Output of a DFT surrogate for possibly hypothetical materials (not simulated directly)

formula	symmetry	theory	ρ × λ (worst axis) [×10⁻¹⁶ Ω m²]
GeIrSc4	C2/m, monoclinic	ML-r2SCAN+rVV10	39.8
Zr2Ga5InSi2	P4/mbm	ML-r²SCAN	21.8
La16Mn4In6Ga5Ag2	Pmm2, orthorhombic	ML-r²SCAN	99
SnVPd14	P-4m2, tetragonal	ML-r²SCAN	16.2
Y3Zr4In4TePt5	Pnma, orthorhombic	ML-r²SCAN	90
Sc3Ga5IrRh	P-3c1, trigonal	ML-r²SCAN	21.8
Ca6NiPd	P-31c, trigonal	ML-r²SCAN	35.9
ordered Ca2Mg0.5Zn2.5	P4/mmm, tetragonal	ML-r²SCAN	13.5
Zr2GePd7O10	Pmma, orthorhombic	ML-r²SCAN	263
BaCu2SbP	P4/nmm, tetragonal	ML-r²SCAN	65
BiZn2O4	C2/m, monoclinic	ML-r²SCAN	201
BaPtIn2Ge	Imm2, orthorhombic	ML-r²SCAN	20.8